# Values estimated by a neural network for materials that may not exist (not simulated directly)

Calculations on CaNi8Mn3P8O32 (P4) with ML-r2SCAN+U yield an estimated band gap of 2.65 eV. With ML-r2SCAN+rVV10, we obtain for the CuPd(110)–Li2CO3(001) (zabuyelite structure) interface (remark: this method failed a lab check) a work of separation of 0.50 J/m². Calculations on the yttrium copper arsenide Y2CuAs (Amm2) with ML-r2SCAN yield a bulk modulus of 84 GPa. Calculations on the cesium iron telluride CsFe2Te3 (Cmcm) with ML-r2SCAN+rVV10 (remark: without LO-TO splitting) yield a highest zone-center phonon frequency of 256 cm-1. Calculations on R-3m Ca2Pt3O8(0001) on Pmn21 Cu2MgSiSe4(110) with ML-r2SCAN+rVV10 (remark: this method failed a lab check) yield a work of separation of 0.71 J/m². With ML-r2SCAN+rVV10 with HSE06 band edges, we obtain for I4/mmm BaO2(001) on Fm-3m Li2Se(110) a valence offset (film less substrate) of -0.98 eV. Calculations on a GaAlO3 gate dielectric on ML WSe2 with ML-r2SCAN with hybrid band edges (remark: a learned potential made the glass; this method failed a lab check) yield an electron barrier of 0.12 eV. With ML-r2SCAN, we obtain for ordered LaYAlZn0.6Cd0.4 (C2/m) a plasma frequency of 1.82 eV.